Estimated by a model fitted to DFT

At the estimated r2SCAN+rVV10 level, the cubic Laves phase PrPt2 (111)/L12 CuAu3 (100) interface shows a work of separation (WoS) of 3.21 J/m². According to estimated r2SCAN+rVV10, R-3m BaSiF6(11-20) on R-3c AlF3(0001) has a work of separation (WoS) of 0.64 J/m². At the estimated r2SCAN+rVV10 level, the cubic VN (100)/orthorhombic GeSe (100) interface (remark: this method failed a lab check: work of separation) shows a work of separation (WoS) of 0.88 J/m². At the estimated r2SCAN+rVV10 level, the cubic FeCo (110)/cubic AuZn (111) interface shows a work of separation (WoS) of 2.99 J/m². According to estimated r2SCAN+rVV10, the cubic ScPd3 (100)/hexagonal LaCu2 (10-11) interface has a work of separation (WoS) of 3.12 J/m². At the estimated r2SCAN+rVV10 level, the cubic ZrRu (110)/tetragonal CuBSe2 (101) interface (remark: this method failed a lab check: work of separation) shows a work of separation (WoS) of 2.36 J/m². At the estimated r2SCAN+rVV10 level, the fcc Pd (100)/hexagonal MnTe (10-10) interface (remark: this method failed a lab check: work of separation) shows a work of separation (WoS) of 2.07 J/m². According to estimated r2SCAN+rVV10, the tetragonal NiSi3P4 (100)/rock-salt KI (110) interface has a work of separation (WoS) of 0.28 J/m². According to estimated r2SCAN+rVV10, the orthorhombic ZrTe5 (021)/hexagonal NbB2 (0001) interface has a work of separation (WoS) of 2.41 J/m². At the estimated r2SCAN+rVV10 level, the A-type Nd2O3 (0001)/hexagonal Si3N4 (0001) interface shows a work of separation (WoS) of 2.96 J/m². According to estimated r2SCAN+rVV10, the δ-Ni2Si (001)/trigonal SrSb2O6 (10-11) interface (remark: this method failed a lab check: work of separation) has a work of separation (WoS) of 2.32 J/m². At the estimated r2SCAN+rVV10 level, the orthorhombic Co2Si (100)/monoclinic Ni5Ge3 (110) interface shows a work of separation (WoS) of 4.29 J/m². At the estimated r2SCAN+rVV10 level, the γ′-Cu3Al (021)/tetragonal ZrAl3 (001) interface shows a work of separation (WoS) of 2.97 J/m². According to estimated r2SCAN+rVV10, the tetragonal Ti3Ge (110)/cubic YbHg (110) interface has a work of separation (WoS) of 2.16 J/m². According to estimated r2SCAN+rVV10, the cubic ScAl3 (110)/L10 NbIr (110) interface has a work of separation (WoS) of 4.06 J/m². According to estimated r2SCAN+rVV10, the bcc W (110)/trigonal SrZn2P2 (10-11) interface (remark: this method failed a lab check: work of separation) has a work of separation (WoS) of 1.97 J/m².